Surrogate-model predictions

According to surrogate hybrid DFT (HSE06), a fluorine–lithium defect pair (F_O–Li_i) in rutile titania [P4_2/mnm, #136] has an association energy for neutral pair from neutral constituents (isolated defects minus complex) of -0.08 eV.
At the ML-predicted hybrid DFT (HSE06) level, a niobium–lithium defect pair (Nb_Ce–Li_i) in ceria (cerium(IV) oxide) [Fm-3m, #225] shows an association energy for Nb_Ce^{2+} + Li_i^{1+} ⇌ (Nb_Ce-Li_i)^{3+} (isolated defects minus complex) of 0.2 eV.
At the ML-hybrid DFT (HSE06) level, Al on Ga's site next to interstitial F in zinc-blende GaP [F-43m] shows an association energy for E_F at midgap (isolated defects minus complex) of 0.29 eV.
At the ML-hybrid DFT (HSE06) level, an oxygen–scandium defect pair (O_Al–Sc_Al) in alpha-aluminium oxide [R-3c, #167] shows an association energy for O_Al^{4-} + Sc_Al^{2-} ⇌ (O_Al-Sc_Al)^{6-} (isolated defects minus complex) of 1.38 eV.